Rough figures, taken from calculations and perturbed at random

| formula | space group | case | functional | remark | result |
|---|---|---|---|---|---|
| SiGe | F-43m | interstitial Ru atom in charge state 0, ordered zinc-blende, unpaired electrons: 2 | approximate r2SCAN | The search reached its limit of time before it had tried every likely hop, so a lower path is likelier than usual | migration energy (in all three dimensions) 0.98 eV |
| monoclinic HfO2 | - | nearest-neighbour pair of a single W atom replacing Hf and an interstitial O atom | approximate HSE06 | W_Hf–O_i(+2) is lower with its parts further apart | position of the +2/0 level above the VBM 1.95 eV |
| BN | F-43m | complex of Mg replacing a B atom and a vacancy on the B site | approximate HSE06 | Mg_B–v_B can rearrange into a lower defect | ε(-2/-3) referenced to the valence band edge 3.24 eV |
| rutile GeO2 | - | Si on the Ge sublattice as a nearest neighbour of the Si-on-Ge substitution | approximate HSE06 | - | defect-pair binding energy for Si_Ge(0) + Si_Ge(0) → Si_Ge–Si_Ge(0) -0.56 eV |
| α-Al2O3 | - | complex of a Ga atom occupying an Al site and Ga at an Al site | approximate HSE06 | - | association energy for Ga_Al(0) + Ga_Al(0) → Ga_Al–Ga_Al(0) 0.16 eV |
| monoclinic ZrO2 | - | nearest-neighbour pair of Al on the Zr sublattice and Sr at a site normally held by Zr | approximate HSE06 | - | binding energy with the Fermi level at mid-gap 0.31 eV |
| rhombohedral perovskite LaAlO3 | - | Mg on the Al sublattice paired with Sr substituting for La at nearest-neighbour distance | approximate HSE06 | - | transition level above valence band (0/-2) 1.07 eV |
| YF3 | Pnma | Cu_i carrying total charge +2, orthorhombic, unpaired electrons: 1 | approximate r2SCAN | - | migration barrier (along [0 1 0]) 1.51 eV |
| fluorite CaF2 | - | F_i interstitial beside Y at a Ca site | approximate HSE06 | - | fixed-charge binding energy for Y_Ca(+1) + F_i(-1) → Y_Ca–F_i(0) 0.46 eV |
| BeO | P63mc | palladium migration by the interstitial mechanism, wurtzite, charge 0 | approximate HSE06 | - | migration barrier (within the (0 0 1) plane) 0.31 eV |
| cubic CdTe | - | Ga_Cd-V_Te pair | approximate HSE06 | - | binding energy of the complex formed via Ga_Cd(+1) + v_Te(0) + 2 e⁻ → Ga_Cd–v_Te(-1) 0.49 eV |
| diamond cubic Si | - | interstitial Mn | approximate HSE06 | - | position of the +1/0 level above the VBM 1.1 eV |